Estimates, from a fitted model

For each compound: ML-estimated Young's modulus [gigapascals]; ML-estimated enthalpy of formation from the elements [eV/atom]; ML-estimated Debye temperature [kelvin]
LaV0.16Cr0.84Sb3: 84 -0.65 220
Sm0.95Dy0.05I3O9 (P21/c, monoclinic): 54 -1.07 240
ZrTi2: 95 -0.04 300
Tc0.493Mg2.2257Co0.2473O4: 177 -2.54 590
ZrMn1.94Ir0.06: 192 -0.25 400
Ti0.31V0.69C: 479 -0.68 930
HfCoMoTiTaC5: 397 -0.55 570
Dy3Nb0.11Ta0.89O7: 207 -3.70 420
LiMgTi: 54 0.01 390
Zr3Mn2C2N3: 288 -1.11 530
SiC1.017B0.0142Ti0.0008: 421 -0.33 1100
Ti4P2N: 255 -1.40 560
Ce2Ga: 56 -0.46 180
Eu5In1.8Ga0.2Sb6: 54 -0.94 180
EuF6H6S4: 22.0 -1.49 230
Al0.76Ga0.04Co6.32W0.88: 264 -0.09 450
Ag2S0.97Se0.03 (P21/c, monoclinic): 28.0 -0.11 150
Cr2PtC: 259 -0.21 410
Cu0.9Lu0.1: 128 -0.13 310
Zn0.672Ba0.168Ni0.18Pt0.98: 153 -0.51 250
Ba0.92Ni4As0.76Ge11.24: 117 -0.27 320
Cu0.82Co0.18 (Im-3m, cubic): 153 0.07 360
Co4Si5Ni (Pm-3m, cubic): 265 -0.48 570
ErLaSi: 91 -0.69 250
ZrCuFe: 151 -0.22 340
La0.2Ce0.8Co2P2: 221 -1.03 460
P0.97Sb0.03: 49.9 -0.01 310
Cd2.99Y0.01Sb1.5Bi0.5: 33.4 -0.05 130
Li0.44Nb0.48Mn0.02Cr0.06C: 288 -0.34 640
Dy3Nb0.3Ta0.7O7: 204 -3.68 430
Ga(CW)2: 310 -0.07 400
FePd5: 170 -0.11 300